Estimates, from a fitted model

For each compound: ML-estimated bulk modulus [GPa]; ML-estimated melting point [K]
CrRbS<sub>2</sub>, 61, 1500
Ba<sub>2</sub>SrO<sub>6</sub>H<sub>6</sub>, 35.7, 950
R-3m CdFe<sub>0.98</sub>Co<sub>0.02</sub>O<sub>2</sub>, 142, 1600
MgH<sub>0.7</sub>F<sub>1.3</sub>, 79, 1300
KYH4, 28.2, 1000
P2<sub>1</sub>/m Fe<sub>1.14</sub>Nb<sub>0.06</sub>Ta<sub>0.94</sub>Te<sub>3</sub>, 34.8, 1300
ScAlSe₃, 36.2, 1500
Co<sub>17</sub>Ca<sub>2</sub>, 134, 1500